{"compound": "monoclinic Hf₂Zr₃Nb₉Au₃(221̄) slab", "space_group": "C2", "method": "ML-r2SCAN meta-GGA", "E_surf [J/m^2]": 2.12}
{"compound": "monoclinic Pd₂InBi₅(201̄) slab", "space_group": "Cm", "method": "ML-RPBE", "E_surf [J/m^2]": 0.17}
{"compound": "hexagonal MgPd₃PtAu(202̄1) slab", "space_group": "P6/mmm", "method": "ML-r2SCAN meta-GGA", "E_surf [J/m^2]": 1.42}
{"compound": "InNbO4", "space_group": "I41/acd", "system": "(101) surface", "method": "ML-r2SCAN meta-GGA", "E_surf [J/m^2]": 0.87}
{"compound": "hexagonal RbYSe₂(101̄3) slab", "space_group": "P6₃/mmc", "method": "ML-r2SCAN meta-GGA", "E_surf [J/m^2]": 0.49}
{"compound": "hexagonal Lu₃Co₁₁B₄(202̄1) slab", "space_group": "P6/mmm", "method": "ML-r2SCAN meta-GGA", "E_surf [J/m^2]": 2.43}
{"compound": "trigonal Sc₃NbN₄(101̄3) slab", "space_group": "P3m1", "method": "ML-r2SCAN meta-GGA", "E_surf [J/m^2]": 2.10}
{"compound": "orthorhombic HfAl₆VNi₄(111) slab", "space_group": "Pnma", "method": "ML-DFT (PBEsol)", "E_surf [J/m^2]": 2.17}
{"compound": "monoclinic Ac₂Ta₂O₇Cl₂(100) slab", "space_group": "C2/m", "method": "ML-r2SCAN meta-GGA", "E_surf [J/m^2]": 0.42}
{"compound": "Ge2SnS6", "space_group": "Ibam", "system": "(011) surface", "method": "ML-r2SCAN meta-GGA", "E_surf [J/m^2]": 0.20}
{"compound": "tetragonal Pd₃AuS₂(106) slab", "space_group": "P4₂/mmc", "method": "ML-r2SCAN+rVV10", "E_surf [J/m^2]": 1.00}
{"compound": "orthorhombic La₇Ag₂Te₂(001) slab", "space_group": "Imm2", "method": "ML-r2SCAN meta-GGA", "E_surf [J/m^2]": 0.72}
{"compound": "BrMg11Pd", "space_group": "C2/m", "system": "(101) surface", "method": "ML-r2SCAN meta-GGA", "E_surf [J/m^2]": 0.68}
{"compound": "trigonal AlBa₂Se(101̄2) slab", "space_group": "P3m1", "method": "ML-r2SCAN+rVV10", "E_surf [J/m^2]": 0.43}
{"compound": "MgAl2SnAs4", "space_group": "I-42m", "system": "(103) surface", "method": "ML-r2SCAN meta-GGA", "E_surf [J/m^2]": 0.85}
{"compound": "orthorhombic ZnMgO₂(120) slab", "space_group": "Pmc2₁", "method": "ML-r2SCAN meta-GGA", "E_surf [J/m^2]": 1.33}
{"compound": "tetragonal Rh₂BeIn(001) slab", "space_group": "P4/mmm", "method": "ML-r2SCAN meta-GGA", "E_surf [J/m^2]": 1.83}
{"compound": "monoclinic K₅Pb₂F₁₃(311) slab", "space_group": "C2/m", "method": "ML-r2SCAN+rVV10", "E_surf [J/m^2]": 0.32}
{"compound": "hexagonal BaFe₂H₆(213̄0) slab", "space_group": "P6/mmm", "method": "ML-r2SCAN meta-GGA", "E_surf [J/m^2]": 0.62}
{"compound": "orthorhombic KHgBr₃(011) slab", "space_group": "Pnma", "method": "ML-r2SCAN meta-GGA", "E_surf [J/m^2]": 0.12}
{"compound": "Ti4AlSi4", "space_group": "C2/m", "system": "(010) surface", "method": "ML-r2SCAN meta-GGA", "E_surf [J/m^2]": 1.82}
{"compound": "cubic WReTc₂(221) slab", "space_group": "Fm3̄m", "method": "ML-r2SCAN meta-GGA", "E_surf [J/m^2]": 3.06}
{"compound": "Sc3NiIr", "space_group": "Pmmn", "system": "(201) surface", "method": "ML-r2SCAN meta-GGA", "E_surf [J/m^2]": 1.41}
{"compound": "monoclinic Ag₂GeTe₃(111) slab", "space_group": "Cc", "method": "ML-r2SCAN+rVV10", "E_surf [J/m^2]": 0.39}